compound; theory; grain boundary segregation free energy [eV]
I solute in Ta at 750 K; ML-DFT-r2SCAN; -1.22
Ba solute in Al at 800 K; ML-DFT-r2SCAN; -2.21
Os in Pd at 600 K; ML-DFT-r2SCAN; -0.19
Ti solute in Cu at 650 K; ML-DFT-r2SCAN; -0.43
Hf solute in Cu at 800 K; ML-DFT-r2SCAN; -0.83
Te solute in Rh at 600 K; ML-DFT-r2SCAN; -0.92
Fe solute in Au at 400 K; ML-DFT-r2SCAN; -0.09
Co solute in Pt at 550 K; ML-DFT-r2SCAN; 0.04
Br solute in Al at 500 K; ML-DFT-r2SCAN; -1.64
N in an hcp Co matrix (T = 650 K); ML-DFT-r2SCAN; -0.51
Co solute in Ru at 750 K; ML-DFT-r2SCAN; -0.33
P solute in Ni at 550 K; ML-DFT-r2SCAN; -1.05
Pt solute in Ti at 500 K; ML-DFT-r2SCAN; -0.43
Ir solute in Ru at 800 K; ML-DFT-r2SCAN; -0.15
Zr in Mo at 450 K; ML-DFT-r2SCAN; -0.66